Surrogate-model predictions

Fm-3m Ag(111) on Pbcn FeAl3Si2(001) | estimated r2SCAN+rVV10 | separation work 2.3 J/m^2